Estimated by a model fitted to DFT

crystal & symmetry & system & functional & remark & result \\
\hline
monoclinic ZrO2 & - & nitrogen–nitrogen complex (N_i–N_O) & estimated hybrid DFT (HSE06) & shallow levels aren't counted & Ec − ε(+/2+) 3.09 eV \\
zinc-blende ZnS & - & diffusion of zinc-site germanium via zinc vacancies, neutral charge state & ML-DFT (r2SCAN) & - & migration barrier 1.8 eV \\
SiO2 & P3221 & vanadium migration by the interstitial mechanism, α-quartz, charge +3 & ML-DFT (r2SCAN) & - & migration barrier 0.59 eV \\
hexagonal BN & - & chromium–boron complex (Cr_i–B_N) & estimated hybrid DFT (HSE06) & shallow levels aren't counted & ε(−/0) − Ev 4.59 eV \\
bixbyite Y2O3 & - & oxygen–beryllium complex (O_i–Be_Y) & ML-estimated hybrid DFT (HSE06) & - & binding energy Eb (Be_Y[0] + O_i[0] -> (Be_Y-O_i)[0], energy cost of separating the pair) 0.99 eV \\
anatase (TiO2) & - & niobium–bromine complex (NbTi–BrO) & ML-hybrid DFT (HSE06) & shallow levels aren't counted & ε(2+/4+) − Ev 0.95 eV \\
Ge & - & oxygen–sodium complex (O_i–Na_i) & ML-hybrid DFT (HSE06) & - & binding energy Eb (Na_i[+] + O_i[0] -> (Na_i-O_i)[+], energy cost of separating the pair) 0.37 eV \\
diamond (C) & - & sodium–hydrogen complex (Na_i–H_i) & ML-estimated hybrid DFT (HSE06) & - & binding energy Eb (n-type limit, EF = Ec, energy cost of separating the pair) 2.14 eV \\
rhombohedral LaAlO3 & - & sulfur diffusing interstitially, 2- charge state & surrogate DFT (r2SCAN) & - & migration barrier 1.3 eV \\
zinc-blende InP & F-43m & As on P's site next to a vacancy of In & ML-estimated hybrid DFT (HSE06) & - & binding energy Eb (EF = Ev + Eg/2, energy cost of separating the pair) 0.61 eV \\
β-Si3N4 & - & strontium–sulfur complex (SrSi–SN) & ML-hybrid DFT (HSE06) & shallow levels aren't counted & ε(0/+) − Ev 1.34 eV \\
beta-Ga2O3 & - & hafnium–barium complex (HfGa–BaGa) & ML-estimated hybrid DFT (HSE06) & - & binding energy Eb (Ba_Ga[0] + Hf_Ga[+] -> (Ba_Ga-Hf_Ga)[+], energy cost of separating the pair) 0.25 eV \\
ordered zinc-blende SiGe & - & cobalt diffusing interstitially, 1+ charge state & surrogate hybrid DFT (HSE06) & - & migration barrier 0.63 eV \\
3C-SiC & F-43m & hydrogen–magnesium complex (H_i–Mg_Si) & estimated hybrid DFT (HSE06) & shallow levels aren't counted & ε(0/+) − Ev 0.15 eV \\
baddeleyite-type HfO2 & - & sodium–lutetium complex (Na_i–Lu_Hf) & ML-estimated hybrid DFT (HSE06) & shallow levels aren't counted & ε(0/+) − Ev 0.29 eV \\
cuprite Cu2O & - & tantalum diffusing interstitially, 1+ charge state & surrogate DFT (r2SCAN) & - & migration barrier 1.18 eV \\